Approximate values from a learned model for possibly hypothetical materials (not simulated directly).

Calculations on Zr2SnO6 (P-31m) with ML-G0W0 with spin-orbit coupling yield a predicted band gap of 4.64 eV.
With ML-DFT-PBEsol, we obtain for La2Zr4Ti2Pr9 (C2/m) a bulk modulus of 43.2 GPa.
With ML-DFT-r2SCAN, we obtain for Ca7ZrN6 (311) (Pbcn) (from the bulk band edges) an ionization potential of 2.64 eV.
With ML-r2SCAN with HSE06 band edges, we obtain for Pt2Ge/SiGe(110) (remark: this method failed a lab check) an electron barrier of 0.84 eV.
Calculations on amorphous Hf57Ta19Bi14Zr10 oxide with ML-r2SCAN with HSE06's shift (remark: a learned potential made the glass; this method failed a lab check) yield a predicted Tauc gap of 4.48 eV.
Calculations on a pair of Zn_Ru and Ru_Zn antisite defects in Ru4ZnSi3 (Im-3m) (charge: 0) with ML-DFT-r2SCAN yield an energy to exchange two nearby atoms of 2.02 eV.
With ML-r2SCAN+rVV10, we obtain for bilayer As2S3 (remark: this method failed a lab check) a work of separation of 0.261 J/m².
Calculations on a dilute Al dopant in Sb (R-3m) with ML-r2SCAN+rVV10 yield a heat of solution from its element of 0.34 eV.
With ML-DFT-HSE06, we obtain for Si3O6I (R-3m) an electronic permittivity of 2.60.
With ML-r2SCAN+rVV10, we obtain for bilayer CaIBr (remark: this method failed a lab check) a work of separation of 0.170 J/m².
With ML-r2SCAN+rVV10 with HSE06 band edges, we obtain for the Nb3Au(110)/BaSnO3(100) interface (remark: this method failed a lab check) an electron barrier of -0.72 eV.
Calculations on Ca2LaAuF8 (I4/mmm) with ML-DFT-r2SCAN yield an electron effective mass of 0.87 m_e.
Calculations on MgGaCrS4 (121) (Imma) (from the bulk band edges) with ML-DFT-HSE06 yield an ionization potential of 6.80 eV.
With ML-r2SCAN+rVV10, we obtain for non-crystalline Al27.7Sc16.3O36.4N19.6 (remark: a learned potential made the glass) a formation energy of -2.71 eV/atom.
Calculations on CeCo2Ge2 (001) (I4/mmm) with ML-DFT-r2SCAN yield a work function of 2.36 eV.
With ML-PBEsol+U, we obtain for Zn2NiO3 (P1) an electronic permittivity of 5.18.
Calculations on ordered ZnTe0.5S0.5 (Pmn2_1) with ML-DFT-HSE06 yield a predicted band gap of 2.16 eV.
With an ML model of the study of a defect (r2SCAN+rVV10, against HSE06's band edges), we obtain for Mg in an interstitial position (Mg_i) in AgBeAlTe3 (Cm) (remark: further charges may be stable) a defect's formation energy in mid-gap, under the growth that favours it of 3.00 eV.
With ML-DFT-r2SCAN, we obtain for NdGdNi2As2O2 (P4mm) a shear modulus of 42.4 GPa.
Calculations on BaSc2Ta6Rh9 (P2/m) with ML-DFT-r2SCAN yield a bulk modulus of 136 GPa.
With ML-r2SCAN+rVV10, we obtain for P63/mmc Ru(10-11) on P4/mmm TiAlN2(001) [rock salt (100)] (remark: this method failed a lab check) a work of separation of 3.96 J/m².
Calculations on the interface between Al3Sc(111) and Ta2Si(112) (CuAl2 type) with ML-r2SCAN+rVV10 (remark: this method failed a lab check) yield a work of separation of 3.16 J/m².
With ML-DFT-r2SCAN, we obtain for Rh6Nb (R-3m) a predicted band gap of 0.00 eV.
With ML-r2SCAN, quasi-harmonic to first order, we obtain for Nb3AlB8 (P6/mmm) a mean linear thermal expansion at 300 K by r2SCAN of 7.0 10⁻⁶/K.
With ML-r2SCAN+U, we obtain for Y3Li3O8 (P2_1) a bulk modulus of 100 GPa.
With ML-r2SCAN+U, we obtain for Sr2CrF6 (P42/mnm) an electron effective mass of 1.77 m_e.
Calculations on non-crystalline Mg-Ta-Si-Ti-O (cation ratio Mg:Ta:Si:Ti = 59:31:7:3) with ML-DFT-r2SCAN (remark: a learned potential made the glass) yield a formation energy of -2.95 eV/atom.
Calculations on Se vacancy in Ag3NbSe2Te2 (Cmm2) with ML-DD-RSH-CAM (remark: further charges may be stable) yield a transition level above valence band (+1/0) of 0.29 eV.
Calculations on K7O2At2Br (I4/mmm) with ML-DFT-HSE06 yield a predicted band gap of 2.14 eV.
Calculations on amorphous Ta78Al22 oxide with ML-r2SCAN+rVV10 (remark: a learned potential made the glass) yield a density of 6.82 g/cm³.
With ML-r2SCAN with HSE06 band edges, we obtain for Gd5Si3 on diamond(001) (remark: this method failed a lab check; 4f levels left out) an electron barrier of 4.23 eV.
With ML-r2SCAN+rVV10 with HSE06 band edges, we obtain for P63/mmc Hf(0001) on I-42d AgAlSe2(110) (remark: this method failed a lab check) an electron barrier of 0.27 eV.